Estimated by a model fitted to DFT

| Compound | Space group | System | Method | Remark | Result |
|---|---|---|---|---|---|
| ZrSiO₄ | I4₁/amd | complex formed by beryllium substituting for silicon and carbon substituting for zirconium | surrogate HSE06 | shallow levels aren't counted | (+2/+1) thermodynamic transition level below the conduction band edge 6.17 eV |
| tetragonal SnO | - | interstitial arsenic (Asᵢ) diffusion, charge state +3 | ML-r²SCAN | - | migration barrier 1.15 eV |
| β-Ga₂O₃ | C2/m | complex formed by lithium substituting for gallium and niobium substituting for gallium | estimated HSE06 | - | complex binding energy (> 0 is attractive) for (Li(Ga)-Nb(Ga))• from Li(Ga)′ + Nb(Ga)•• 1.38 eV |
| monoclinic HfO₂ | P2₁/c | complex formed by boron substituting for hafnium and tellurium substituting for oxygen | surrogate HSE06 | - | complex binding energy (> 0 is attractive) for (B(Hf)-Te(O))• from B(Hf)′ + Te(O)•• 3.5 eV |
| beta-Si3N4 | P63/m | C on Si's site next to Sn on Si's site | estimated HSE06 | - | complex binding energy (> 0 is attractive) for (C(Si)-Sn(Si))× from C(Si)× + Sn(Si)× 0.45 eV |
| tetragonal SrTiO₃ | I4/mcm | complex formed by beryllium substituting for titanium and scandium substituting for titanium | surrogate HSE06 | shallow levels aren't counted | (0/-1) thermodynamic transition level above the valence band edge 0.54 eV |
| α-Al₂O₃ | - | complex formed by lithium substituting for aluminum and lutetium substituting for aluminum | surrogate HSE06 | shallow levels aren't counted | (+1/0) thermodynamic transition level above the valence band edge 0.82 eV |
| 4H-SiC | P6₃mc | complex formed by calcium substituting for silicon and chlorine substituting for silicon | ML-HSE06 | - | complex binding energy (> 0 is attractive) for neutral pair from neutral constituents 3.58 eV |